Formula, Symmetry, System, Method, Migration barrier [eV]
rhombohedral MoAl6O12, #148, "Al vacancy (Vac_Al) diffusion, ion charge: 3, path: the easiest", ML-r2SCAN on a learned potential's paths, 1.90
hexagonal NaCs2As3O9, #176, "O vacancy (Vac_O) diffusion, ion charge: -2, path: the easiest", ML-r2SCAN+U on a learned potential's paths, 0.67
P, R-3m, "P migration by the vacancy mechanism, path: the easiest", ML-r2SCAN+rVV10 on a learned potential's paths, 0.55
Rb2Ba(CO3)2, R-3m, "O migration by the vacancy mechanism, charge: -2, path: the easiest", ML-r2SCAN on a learned potential's paths, 0.48